# Machine-learning estimates for materials that may not exist (not simulated directly)

Task: estimate the ML-r2SCAN+rVV10 result for Fddd TiSi2(010) on P63/m Nb3S4(10-10) (remark: this method failed a lab check).
Answer: work of separation 1.77 J m-2

Q: What does ML-r2SCAN+rVV10 give for As as a dilute alloying solute in Sb in R-3m?
A: The dissolution energy from the elemental solute is 0.11 eV.

Task: estimate the ML-r2SCAN+rVV10 result for the phosphorus–zirconium anti-site defect pair in Zr8Sc7TiAs2P14 in P3m1 (charge: 0).
Answer: antisite pair formation energy (nearby sites) 6.19 eV

Task: estimate the ML-r2SCAN result for Sc3GaC4 in Immm.
Answer: predicted energy band gap 0.00 eV

Task: estimate the ML-r2SCANh result for Zn4Te3S in Pmn21.
Answer: predicted energy band gap 2.43 eV

Task: estimate the ML-r2SCAN result for Mg3Pt2Zn4 in P-62c.
Answer: Drude plasma frequency 5.36 eV

Q: What does ML-r2SCAN+rVV10 with HSE06 band edges give for the Zn2SnO4(010) [spinel (110)]/Ge(111) heterointerface?
A: The valence band offset ΔEv (positive if lower in Ge) is -2.44 eV.

Task: estimate the ML-r2SCAN result for Ba14Na8Al7Ge8P11 in R-3 (300 K).
Answer: isotopically pure lattice thermal conductivity 1.01 W/(m·K)